Values estimated by a neural network for materials that may not exist (not first-principles results)

We ran ML-HSE06 + SOC on In0.1875Al0.6875Ga0.125P/In0.3125Ga0.6875P on GaP(001) (remark: this method failed a lab check) and found that its valence band offset of In₀.₁₈₇₅Al₀.₆₈₇₅Ga₀.₁₂₅P with respect to In₀.₃₁₂₅Ga₀.₆₈₇₅P is -0.4 eV.

We ran ML-HSE06 + SOC on In₀.₁₈₇₅Ga₀.₈₁₂₅As₀.₀₆₂₅Sb₀.₉₃₇₅/Ga₀.₉₃₇₅Al₀.₀₆₂₅Sb, strained to InP₀.₆₂₅Sb₀.₃₇₅ (001) (remark: this method failed a lab check) and found that its valence band offset of In₀.₁₈₇₅Ga₀.₈₁₂₅As₀.₀₆₂₅Sb₀.₉₃₇₅ with respect to Al₀.₀₆₂₅Ga₀.₉₃₇₅Sb is 0.0 eV.